Output of a DFT surrogate (not simulated directly):

When Sn₆Pd₂S₁₃ (R3̄) is calculated with ML-DFT-r2SCAN, the phonon-limited resistivity at 300 K is 109 μΩ cm. When Ag6Te2PSe5 (Pmma) is calculated with ML-DFT-r2SCAN, the phonon-limited resistivity at 300 K is 96 μΩ cm. When La₃CuAg₃ (Imm2) is calculated with ML-DFT-r2SCAN, the phonon-limited resistivity at 300 K is 85 μΩ cm. When MoPt6Zn (P4/mmm) is calculated with ML-DFT-PBEsol, the phonon-limited resistivity at 300 K is 32 μΩ cm. We ran ML-DFT-r2SCAN on V6Ni2Ge (P-31m) and found that its phonon-limited resistivity at 300 K is 133 μΩ cm. When ThNiLa (P6̄2m) is calculated with ML-DFT-r2SCAN, the phonon-limited resistivity at 300 K is 94 μΩ cm. We ran ML-DFT-r2SCAN on Ti₂PdB₃ (Pmmn) and found that its phonon-limited resistivity at 300 K is 37 μΩ cm. When BaP₂B₂ (I4/mmm) is calculated with ML-DFT-r2SCAN, the phonon-limited resistivity at 300 K is 30 μΩ cm. We ran ML-DFT-r2SCAN on Sr₆PtSb₂ (P6̄2m) and found that its phonon-limited resistivity at 300 K is 117 μΩ cm. We ran ML-DFT-r2SCAN on Ba₃SrLa₂Co₄Cu₈ (P4̄2m) and found that its phonon-limited resistivity at 300 K is 59 μΩ cm. When Y₂Mg₆Zn₄InGe₂ (P6₃/mmc) is calculated with ML-DFT-r2SCAN, the phonon-limited resistivity at 300 K is 25 μΩ cm. When PrRhIn₄ (I4̄m2) is calculated with ML-PBEsol+SOC, the phonon-limited resistivity at 300 K is 38 μΩ cm.